This document contains no calculations or measurements, only machine-learned estimates of what each named method would give. Some random noise has been added.

For RuAl(110) on Re-ended ReB2(0001) (rhenium diboride structure) with Al impurities at 1.1e15 cm⁻² where the two meet (remark: not checked against measurements), ML-predicted DFT (r2SCAN) gives the work of separation as 3.9 J m-2.
In this work, the trap binding energy (last interstitial only, all species neutral, positive if trapped) for a vacancy with three C on neighbouring lattice sites in diamond cubic Si (Fd-3m) after capturing Cu at an interstitial site at the ML-predicted hybrid DFT (HSE06) level is about 3.06 eV.
Next is a vacancy of O next to interstitial Ni in α-Al2O3 (R-3c), where ML-predicted hybrid DFT (HSE06) puts the binding energy (positive means attraction) for neutral pair from neutral constituents at 4.48 eV.
As for a nearest-neighbor Ta_i–W_N pair in sinoite (Si2N2O), the binding energy (positive if they attract) (between neutral defects) with ML-predicted hybrid DFT (HSE06) comes out at about 4.53 eV.
Result for a vacancy whose nearest neighbours include three S in Si-I after capturing the N_i defect (remark: all defects neutral), ML-predicted hybrid DFT (HSE06) level, binding energy of the added interstitial: 1.7 eV.
Here the relaxed work of separation (impurity left on the energetically preferred surface) for the Co(0001)/Pt-ended PtCoO2(0001) (delafossite structure) boundary decorated with O at a dose of 6.3e14 cm^-2 (remark: not checked against measurements) is given by ML-predicted DFT (r2SCAN) as 2.9 J m-2.
ML-predicted DFT (r2SCAN) | interstitial Mn at the interface of Si(001) with an overlayer of Mo (remark: an idealized interface) | segregation energy per atom (most stable interface position minus a position inside the semiconductor) | -2.3 eV
The binding energy Eb (neutral defects, positive = bound) that ML-predicted hybrid DFT (HSE06) assigns to a substitutional Sb impurity at the Ga site complexed with interstitial Cr (Sb_Ga–Cr_i) in zincblende GaP is about 0.6 eV.
What does ML-predicted r²SCAN+rVV10 give for the relaxed separation energy per unit area of Ba(110)/B-ended VB2(0001) (aluminium diboride structure) with B at a coverage of 1.50 ML between film and substrate (remark: this method has passed no lab check, and failed one on pairs that react)? 2.52 J m-2.
Based on ML-predicted DFT (r2SCAN), the relaxed separation work for Fe(110) bonded to Hf-ended SrHfO3(010) (orthorhombic perovskite structure) with 6.8 atoms of S per square nanometre in between (remark: not checked against measurements) is estimated at about 0.4 J m-2.
For the dopant segregation energy (best interface site relative to the semiconductor interior, negative if the interface is preferred) for an extra Pd atom between lattice sites at the junction of Mo2N and Ge(001) (remark: an idealized interface), the ML-predicted DFT (r2SCAN) value is -0.83 eV.
